Within ML-r2SCAN, NbVCoZn in F4̄3m is found to have a d(log moment)/d(log volume) of 1.08. ZnIn₅Si₇Ag₃₅Hg₈ in Pc was studied in ML-r2SCAN, where its imaginary dielectric function ε_2 (interband only) at 1.25 eV equals 37.0. Within ML-r2SCAN+rVV10, K₂HfI₆ in R3̄ is found to have a c-axis hole mass m_h,c of 0.94 m_0. Within ML-r2SCAN, Mg₂Zn₂GeB₄Se₁₁ in I4̄2m (for T = 300 K) is found to have a heat-capacity-weighted anharmonic linewidth-to-frequency ratio in percent of 1.39. A N-on-Si substitution in Ga₂SiS in I4̄2d (under the most favorable growth conditions for the defect) was studied in ML-r2SCAN with HSE06 band edges (remark: further charges may be stable), where its defect formation energy of the -1 charge state for E_F at the valence band edge equals 4.28 eV. C₄H₁₂Cl₄N₂Pd in Cmce was studied in ML-r2SCAN+rVV10, where its estimated smallest direct gap including spin–orbit coupling (SOC) equals 1.77 eV. NaBaHgSb in Pnma was studied in ML-r2SCAN+rVV10 shifted to the HSE06 gap, where its birefringence Δn at long wavelengths equals 0.46. MgPtAl in P6₃/mmc was studied in ML-r2SCAN, where its volumetric mass density equals 8.41 g cm⁻³. AlAs0.5Sb0.5/Al0.4375Ga0.5625As0.5625Sb0.4375 on InP(001) was studied in ML-HSE06+SOC, where its estimated energy gap of Al₀.₄₃₇₅Ga₀.₅₆₂₅As₀.₅₆₂₅Sb₀.₄₃₇₅ equals 1.31 eV. BaZnAgPb₂ in P1̄ was studied in ML-r2SCAN, where its zero-point energy equals 14.7 meV/atom. Within ML-r2SCAN, Y₂CoNiGe₄ in Amm2 is found to have a F_vib including zero-point energy at 1000 K of -394 meV/atom. Y2WO6 in P-421m was studied in ML-r2SCAN+rVV10, where its atomic volume equals 13.0 Å³/atom. Within ML-r2SCAN, Y₈ZrSi₂Ge₅ in P2/m is found to have an atomic volume of 23.9 Å³/atom. Nb6Cr6Sn3O in Pmmm was studied in ML-r2SCAN, where its spin polarization of the current equals -2 %. Ho₈Bi₃O₈Te in P4/mmm was studied in ML-r2SCAN+U, where its ε_2 at 633 nm equals 0.8. ScInTeS₂ in P2₁/m (for T = 300 K) was studied in ML-r2SCAN+rVV10, where its c-axis phonon thermal conductivity k_ph equals 1.62 W m⁻¹ K⁻¹. The (112) facet of NaErO₂ in I4₁/amd (from the bulk band edges) was studied in ML-r2SCAN (remark: 4f levels left out), where its E_vac − E_CBM equals -0.04 eV. TaCAlMn in F4̄3m was studied in ML-r2SCAN, where its spin polarization of the current equals -10 %. Within ML-r2SCAN, Sc₄AsSe₂ in Cmcm is found to have a plasmonic figure of merit −ε′/ε″ at 633 nm of 0.11. Tl₂CuSi in Cmcm was studied in ML-r2SCAN, where its average sound velocity equals 1.32 km s⁻¹. Within ML-r2SCAN+SOC, Zn₉Ag₆P₂O₂₃ in I4₁/amd is found to have a conduction-electron spin splitting of 0.0 meV. Within ML-r2SCAN, AgZn₂InSe₄ in Pc is found to have a F_vib including zero-point energy at 298 K of -44 meV/atom. Within ML-r2SCAN, MgSnF₆ in P312 is found to have a bandgap calculated with spin–orbit coupling (SOC) of 6.13 eV. Sr₃C₂NpN₆ in C2/m was studied in ML-r2SCAN, where its bandgap calculated with spin–orbit coupling (SOC) equals 0.89 eV.